ML estimates for possibly hypothetical materials

With ML-r²SCAN, we obtain for Co0.65Ta0.2Hf0.09Fe0.06 glass (remark: a learned potential made the glass; the modulus is about 15% above a fully relaxed glass's) an E of 157 GPa.

Calculations on Ge0.29Te0.45Se0.26 glass with ML-r2SCAN+rVV10 (remark: a learned potential made the glass) yield an E of 18.9 GPa.

Calculations on Zr0.54Si0.2B0.26 glass with ML-r²SCAN (remark: a learned potential made the glass; the modulus is about 15% above a fully relaxed glass's) yield an E of 143 GPa.

Calculations on In0.36Mg0.25Ga0.23Zn0.16O1.29 glass with ML-r2SCAN+rVV10 (remark: a learned potential made the glass) yield an E of 110 GPa.

Calculations on boron hafnium oxynitride glass (Hf/(B+Hf) = 0.36, N/(N+O) = 0.42) with ML-r2SCAN+rVV10 (remark: a learned potential made the glass) yield an E of 108 GPa.

With ML-r2SCAN+rVV10, we obtain for La0.4Ti0.35Al0.16Zr0.09O1.72 glass (remark: a learned potential made the glass) an E of 100 GPa.

Calculations on Fe0.68Co0.09P0.23 glass with ML-r²SCAN (remark: a learned potential made the glass; the modulus is about 15% above a fully relaxed glass's) yield an E of 152 GPa.

With ML-r2SCAN+rVV10, we obtain for amorphous In54Zn33Sn13 oxide (remark: a learned potential made the glass) an E of 108 GPa.